## melt-quenched amorphous Ga17Sb21Te36S26 (at.%)
ML-r²SCAN+rVV10 results
remark: a learned potential made the glass
material density: 4.99 g/cm³

## melt-quenched amorphous Ta2O5–GeO2–PbO (40.8 mol% Ta2O5, 33.8 mol% GeO2, 25.4 mol% PbO)
ML-r²SCAN+rVV10 results
remark: a learned potential made the glass
material density: 6.95 g/cm³

## a-Fe74Si7P10C9 (at.%)
ML-r²SCAN results
remark: a learned potential made the glass
material density: 7.00 g/cm³

## melt-quenched amorphous Ge35Si15Te23S27 (at.%)
ML-r²SCAN+rVV10 results
remark: a learned potential made the glass
material density: 3.98 g/cm³

## a-Co76Nb10B14 (at.%)
ML-r²SCAN results
remark: a learned potential made the glass
material density: 8.55 g/cm³

## melt-quenched amorphous Ga2O3–P2O5 (61 mol% Ga2O3, 39 mol% P2O5)
ML-r²SCAN+rVV10 results
remark: a learned potential made the glass
material density: 3.71 g/cm³

## amorphous Fe63B17P20
ML-r²SCAN results
remark: a learned potential made the glass
material density: 6.71 g/cm³

## melt-quenched amorphous SiO2–MgO (89 mol% SiO2, 11 mol% MgO)
ML-r²SCAN+rVV10 results
remark: a learned potential made the glass
material density: 2.30 g/cm³

## amorphous Ir46Y30Nb24 oxide
ML-r²SCAN+rVV10 results
remark: a learned potential made the glass
material density: 6.75 g/cm³

## melt-quenched amorphous Ga20Ge12S68 (at.%)
ML-r²SCAN+rVV10 results
remark: a learned potential made the glass
material density: 2.90 g/cm³

## melt-quenched amorphous Ge21P8Se63S8 (at.%)
ML-r²SCAN+rVV10 results
remark: a learned potential made the glass
material density: 3.86 g/cm³

## amorphous In48Al38C10Si4 oxide
ML-r²SCAN+rVV10 results
remark: a learned potential made the glass
material density: 5.07 g/cm³

## melt-quenched amorphous Ge16Te70S14 (at.%)
ML-r²SCAN+rVV10 results
remark: a learned potential made the glass
material density: 5.11 g/cm³

## amorphous Si69Ba26Te5 oxynitride with 62% N
ML-r²SCAN+rVV10 results
remark: a learned potential made the glass
material density: 3.90 g/cm³

## melt-quenched amorphous Ta2O5–La2O3–Nb2O5–TiO2 (48.1 mol% Ta2O5, 27.8 mol% La2O3, 9.3 mol% Nb2O5, 14.8 mol% TiO2)
ML-r²SCAN+rVV10 results
remark: a learned potential made the glass
material density: 6.84 g/cm³

## a-Fe82Y9B9 (at.%)
ML-r²SCAN results
remark: a learned potential made the glass
material density: 6.98 g/cm³

## melt-quenched amorphous La2O3–Nb2O5–B2O3 (49 mol% La2O3, 37 mol% Nb2O5, 14 mol% B2O3)
ML-r²SCAN+rVV10 results
remark: a learned potential made the glass
material density: 5.38 g/cm³

## melt-quenched amorphous La2O3–SrO (50.4 mol% La2O3, 49.6 mol% SrO)
ML-r²SCAN+rVV10 results
remark: a learned potential made the glass
material density: 5.56 g/cm³

## amorphous Ga8Te46Se46
ML-r²SCAN+rVV10 results
remark: a learned potential made the glass
material density: 5.13 g/cm³

## amorphous Si51Hf49 oxide
ML-r²SCAN+rVV10 results
remark: a learned potential made the glass
material density: 5.47 g/cm³

## melt-quenched amorphous Co59B16P25 (at.%)
ML-r²SCAN results
remark: a learned potential made the glass
material density: 7.21 g/cm³

## melt-quenched amorphous La2O3–CaO (80.2 mol% La2O3, 19.8 mol% CaO)
ML-r²SCAN+rVV10 results
remark: a learned potential made the glass
material density: 5.90 g/cm³

## amorphous Fe62B19P19
ML-r²SCAN results
remark: a learned potential made the glass
material density: 6.69 g/cm³

## melt-quenched amorphous Ta2O5–La2O3–ZrO2 (71.4 mol% Ta2O5, 19 mol% La2O3, 9.5 mol% ZrO2)
ML-r²SCAN+rVV10 results
remark: a learned potential made the glass
material density: 7.37 g/cm³

## a-Co82Fe13B5 (at.%)
ML-r²SCAN results
remark: a learned potential made the glass
material density: 8.59 g/cm³

## amorphous Hf83Ti9Y8 oxide
ML-r²SCAN+rVV10 results
remark: a learned potential made the glass
material density: 8.75 g/cm³

## melt-quenched amorphous SnO2–Ga2O3–MgO (44.6 mol% SnO2, 20.5 mol% Ga2O3, 34.9 mol% MgO)
ML-r²SCAN+rVV10 results
remark: a learned potential made the glass
material density: 5.41 g/cm³

## amorphous Zr60Hf40 oxynitride with 26% N
ML-r²SCAN+rVV10 results
remark: a learned potential made the glass
material density: 7.29 g/cm³

## melt-quenched amorphous ZnO–B2O3 (78.8 mol% ZnO, 21.2 mol% B2O3)
ML-r²SCAN+rVV10 results
remark: a learned potential made the glass
material density: 4.39 g/cm³

## a-Fe67In33 (at.%)
ML-r²SCAN results
remark: a learned potential made the glass
material density: 7.86 g/cm³

## amorphous Sb38Ge8Te54
ML-r²SCAN+rVV10 results
remark: a learned potential made the glass
material density: 5.81 g/cm³

## melt-quenched amorphous TiO2–ZrO2–Al2O3 (65.6 mol% TiO2, 26.9 mol% ZrO2, 7.5 mol% Al2O3)
ML-r²SCAN+rVV10 results
remark: a learned potential made the glass
material density: 4.28 g/cm³